# Approximate values from a learned model

When the ScSiZr (20-21) surface in P-62m is calculated with ML-r2SCAN+rVV10, the work function is 3.69 eV. We ran ML-r2SCAN meta-GGA on the Ga4Mn5Pd (001) surface in P4/mmm and found that its work function is 4.22 eV. When the CaSi3 (0001) surface in R-3m is calculated with ML-r2SCAN meta-GGA, the work function is 3.38 eV. We ran ML-r2SCAN meta-GGA on the Hf2InNb (100) surface in Fm-3m and found that its work function is 3.71 eV. We ran ML-r2SCAN meta-GGA on the Ag2Ga5Zn4 (101) surface in P2/m and found that its work function is 4.28 eV. When the Ag3Al7Pd2Zr2 (10-12) surface in P-6m2 is calculated with ML-GGA-PBEsol, the work function is 4.32 eV. When the Au2HoIn2 (110) surface in Cmcm is calculated with ML-r2SCAN meta-GGA, the work function is 4.09 eV. We ran ML-r2SCAN meta-GGA on the O2Sc3Sr (131) surface in C2/c and found that its work function is 2.74 eV. We ran ML-r2SCAN meta-GGA on the Al2Zr3 (310) surface in P4/mbm and found that its work function is 3.87 eV. We ran ML-r2SCAN meta-GGA on the CoSSe (100) surface in P2_13 and found that its work function is 4.73 eV. When the Hg2LaSe6 (20-1) surface in C2/m is calculated with ML-r2SCAN+rVV10, the work function is 5.52 eV. We ran ML-r2SCAN meta-GGA on the AlReZn5 (110) surface in Immm and found that its work function is 4.20 eV. When the B2MoNb (010) surface in Amm2 is calculated with ML-r2SCAN meta-GGA, the work function is 3.98 eV. We ran ML-r2SCAN+rVV10 on the Sn3Y4 (10-10) surface in R-3m and found that its work function is 3.70 eV. When the V4WZr (110) surface in F-43m is calculated with ML-RPBE, the work function is 3.77 eV. We ran ML-r2SCAN meta-GGA on the (001) surface of Zn12Si7Sb2 in C2/m and found that its work function is 4.47 eV. We ran ML-r2SCAN meta-GGA on the (100) surface of PuTi in Pnma and found that its work function is 2.99 eV. We ran ML-r2SCAN+rVV10 on the Bi2Nb2O (103) surface in I4/mmm and found that its work function is 4.20 eV. We ran ML-r2SCAN meta-GGA on the Ni2Pd3 (10-14) surface in R-3m and found that its work function is 4.82 eV. When the HfN3Zr2 (102) surface in P4/nmm is calculated with ML-r2SCAN meta-GGA, the work function is 2.23 eV. When the GeSn (11-20) surface in P6_3mc is calculated with ML-r2SCAN meta-GGA, the work function is 4.54 eV. We ran ML-r2SCAN+rVV10 on the PSc3Te3 (110) surface in Pm-3m and found that its work function is 4.78 eV. We ran ML-r2SCAN meta-GGA on the BaLiO (210) surface in P4/nmm and found that its work function is 1.95 eV. We ran ML-r2SCAN meta-GGA on the (100) surface of SrCa3Au in Cm and found that its work function is 2.70 eV.